Estimates, from a fitted model

Each compound, then its ML-estimated compression modulus [GPa]
Zr3Fe8Ta (space group P63/mmc) is 171
Pd0.25Pt0.75CoO2 is 262
Ba3 Se9 W2 is 27.4
B2 Co1 is 255
Ba1 Ge4 N7 Yb1 is 146
C2 Ni1 W1 is 293
Ga22 Ho3 is 71
TbNd2Ni4Ge8 is 109
H5 P7 is 10.5
Eu1 Na1 O2 is 90
Co1 Ni1 Re1 Rh1 is 261
C4 Ta1 is 263
O7 Sc2 Ti2 is 195
Co2 Ni1 O5 Tl1 is 169
Ag1 F6 P1 is 20.6
Mg1 O4 Te1 is 154
Nb2SnO7 is 148
Hf1 Sb1 Ti1 Zr1 is 105
Mg0.99Co0.01CO3 is 115
Fe1.04Te0.82Se0.18 is 36.2
N1 Zn3 is 86
Cr2.7Sc0.3Se4 is 69
Na2 O10 Sm4 Te1 is 120
monoclinic Ag1 Cu1 S2 (space group C2/m) is 58